# Values estimated by a neural network for real and hypothetical materials

Within ML-PBE0, Al2 Be1 Mg3 O9 Sn1 (Imma) is found to have an electronic permittivity of 3.03.